The following values are all machine-learning estimates of the named functional's results, rather than calculations or measurements. Some random noise has been added.

Note on the Fe interstitial at an interface site in the Yb$_3$Ge$_5$/Si(111) stack (remark: an idealized interface): segregation energy with ML-predicted r²SCAN is about -0.8 eV.
Entry for Ca on Si's site next to Ca on Si's site in α-quartz SiO2 (P3221): ML-predicted HSE06 E_bind (neutral defects, positive = bound) = 3.2 eV.
For the interface segregation energy (referenced to the dopant inside the semiconductor, negative if the best interface site attracts it) for one Be atom in place of a host Si atom at the Pt$_3$Si/SiGe(001) interface (remark: an idealized interface), the ML-predicted r²SCAN value is -1.1 eV.
Density functional theory with ML-predicted r²SCAN puts the relaxed interfacial work of separation for CoSi(110) covered first with 12.9 atoms of Mg per square nanometre and then with Cu(001) (remark: not checked against measurements) at 2.5 J m⁻².
Next is a nearest-neighbor Cl$_\text{O}$–Br$_\text{O}$ pair in wurtzite BeO, where ML-predicted HSE06 puts the E$_b$ (neutral pair from neutral constituents, isolated defects minus complex) at about -0.5 eV.
